{"compound": "B4N", "space_group": "Cm", "system": "neutral N vacancy, N-rich", "method": "ML-r²SCAN", "energy of formation [eV]": 5.35}
{"compound": "MnNiCr₁₀N₁₂", "space_group": "P4mm", "system": "neutral missing N atom (VN), μ_N at the N-rich limit", "method": "ML-r²SCAN", "energy of formation [eV]": 0.49}
{"compound": "La₂Si₂ON₄", "space_group": "P2₁", "system": "neutral missing N atom (VN), μ_N at the N-rich limit", "method": "ML-r2SCAN+U", "energy of formation [eV]": 4.40}
{"compound": "NiPS", "space_group": "P2₁3", "system": "neutral missing S atom (VS), μ_S at the S-rich limit", "method": "ML-r2SCAN+rVV10", "energy of formation [eV]": 1.97}
{"compound": "Cs₂UO₂Br₄", "space_group": "P2₁/c", "system": "neutral missing O atom (VO), μ_O at the O-rich limit", "method": "ML-HSE", "energy of formation [eV]": 3.73}
{"compound": "SrCd₂Cu", "space_group": "Cmcm", "system": "neutral missing Cu atom (VCu), μ_Cu at the Cu-rich limit", "method": "ML-r²SCAN", "energy of formation [eV]": 0.40}
{"compound": "Dy₂C₂Pb", "space_group": "P4/mbm", "system": "neutral missing Pb atom (VPb), μ_Pb at the Pb-rich limit", "method": "ML-r²SCAN", "energy of formation [eV]": 1.07}
{"compound": "BaPt₂PAl", "space_group": "P2₁/m", "system": "neutral missing Ba atom (VBa), μ_Ba at the Ba-rich limit", "method": "ML-r2SCAN+rVV10", "energy of formation [eV]": 3.83}
{"compound": "Cd₂Ga₃P₃Se₂", "space_group": "P6₃/mmc", "system": "neutral missing P atom (VP), μ_P at the P-rich limit", "method": "ML-r2SCAN+rVV10", "energy of formation [eV]": 3.26}
{"compound": "Pu12Ga27Ru4O15", "space_group": "P63/mmc", "system": "neutral Ga vacancy, Ga-rich", "method": "ML-r²SCAN", "energy of formation [eV]": 1.07}
{"compound": "GeSe₂", "space_group": "I4̄2d", "system": "neutral missing Se atom (VSe), μ_Se at the Se-rich limit", "method": "ML-r2SCAN+rVV10", "energy of formation [eV]": 1.48}
{"compound": "UNCl", "space_group": "Pm", "system": "neutral Cl vacancy, Cl-rich", "method": "ML-r2SCAN+rVV10", "energy of formation [eV]": 3.87}
{"compound": "CaAs₂O₆", "space_group": "P3̄1m", "system": "neutral missing Ca atom (VCa), μ_Ca at the Ca-rich limit", "method": "ML-r²SCAN", "energy of formation [eV]": 13.08}
{"compound": "AgHg₂GaSe₄", "space_group": "I4̄2m", "system": "neutral missing Ag atom (VAg), μ_Ag at the Ag-rich limit", "method": "ML-r2SCAN+rVV10", "energy of formation [eV]": 0.72}
{"compound": "BaBi₄S₈", "space_group": "Pmn2₁", "system": "neutral missing S atom (VS), μ_S at the S-rich limit", "method": "ML-r2SCAN+rVV10", "energy of formation [eV]": 0.74}
{"compound": "Ba₂MgN₂", "space_group": "I4/mmm", "system": "neutral missing Mg atom (VMg), μ_Mg at the Mg-rich limit", "method": "ML-r²SCAN", "energy of formation [eV]": 2.89}
{"compound": "Ba₂Au₅Ga₅", "space_group": "Amm2", "system": "neutral missing Ba atom (VBa), μ_Ba at the Ba-rich limit", "method": "ML-r²SCAN", "energy of formation [eV]": 2.96}
{"compound": "Sr₃CdGe₂Te₈", "space_group": "Fdd2", "system": "neutral missing Te atom (VTe), μ_Te at the Te-rich limit", "method": "ML-r2SCAN+rVV10", "energy of formation [eV]": 1.02}
{"compound": "Ti₂N", "space_group": "P3̄m1", "system": "neutral missing N atom (VN), μ_N at the N-rich limit", "method": "ML-r²SCAN", "energy of formation [eV]": 4.32}
{"compound": "Sc4Zn3Sn3Rh2O18", "space_group": "P2", "system": "neutral O vacancy, O-rich", "method": "ML-r2SCAN+rVV10", "energy of formation [eV]": 3.98}
{"compound": "NaNbMo₃O₆S₂", "space_group": "P6₃/mmc", "system": "neutral missing O atom (VO), μ_O at the O-rich limit", "method": "ML-r2SCAN+rVV10", "energy of formation [eV]": 4.96}
{"compound": "HSb₂(PO₄)₃", "space_group": "P2₁/c", "system": "neutral missing Sb atom (VSb), μ_Sb at the Sb-rich limit", "method": "ML-r2SCAN+rVV10", "energy of formation [eV]": 8.85}
{"compound": "Nb2VMo2", "space_group": "R-3m", "system": "neutral Mo vacancy, Mo-rich", "method": "ML-r²SCAN", "energy of formation [eV]": 3.35}
{"compound": "Na₂HgSnSe₄", "space_group": "Pmn2₁", "system": "neutral missing Se atom (VSe), μ_Se at the Se-rich limit", "method": "ML-r2SCAN+rVV10", "energy of formation [eV]": 1.43}
{"compound": "HfC₅N₃", "space_group": "Cmmm", "system": "neutral missing N atom (VN), μ_N at the N-rich limit", "method": "ML-r²SCAN", "energy of formation [eV]": 3.00}
{"compound": "Cu₃Se₂F₂", "space_group": "P2₁/c", "system": "neutral missing Cu atom (VCu), μ_Cu at the Cu-rich limit", "method": "ML-r²SCAN", "energy of formation [eV]": 0.77}
{"compound": "Mn5Ni5Te3Ru2O30", "space_group": "P1", "system": "neutral Te vacancy, Te-rich", "method": "ML-r²SCAN", "energy of formation [eV]": 6.10}
{"compound": "ZnIn₂P₂Te", "space_group": "R3̄c", "system": "neutral missing P atom (VP), μ_P at the P-rich limit", "method": "ML-r2SCAN+rVV10", "energy of formation [eV]": 2.58}
{"compound": "HgSnAs2", "space_group": "I-42d", "system": "neutral As vacancy, As-rich", "method": "ML-r²SCAN", "energy of formation [eV]": 1.21}
{"compound": "Ta₂CIn", "space_group": "P6₃/mmc", "system": "neutral missing Ta atom (VTa), μ_Ta at the Ta-rich limit", "method": "ML-r²SCAN", "energy of formation [eV]": 2.13}
{"compound": "Rh₃Ge", "space_group": "Pmmn", "system": "neutral missing Rh atom (VRh), μ_Rh at the Rh-rich limit", "method": "ML-r²SCAN", "energy of formation [eV]": 0.65}
{"compound": "C6H8MnO4", "space_group": "P21", "system": "neutral C vacancy, C-rich", "method": "ML-r2SCAN+rVV10", "energy of formation [eV]": 0.30}